Surrogate-model predictions

[ML-predicted HSE06] monoclinic HfO2, single Zr atom replacing Hf with one Fe atom in an interstitial position as its nearest neighbour (remark: shallow levels aren't counted): energy of the 0/-1 transition above the valence band top = 5.31 eV
[ML-estimated HSE06] 4H-SiC, Al on C's site next to N on C's site (remark: shallow levels aren't counted): location of ε(+1/0) above the valence band edge = 0.95 eV
[ML-HSE06] α-Al2O3, vacancy of Al next to a vacancy of Al (remark: shallow levels aren't counted): transition level above valence band (+3/+2) = 0.12 eV
[ML-predicted HSE06] silicon, Be_i-N_i pair (remark: shallow levels aren't counted): ε(+1/-1) above the valence band maximum = 1.03 eV
[surrogate HSE06] α-quartz SiO2 (P3221), 1NN complex of interstitial Na with the H_i defect (remark: shallow levels aren't counted): +2/0 thermodynamic level (from VBM) = 3.68 eV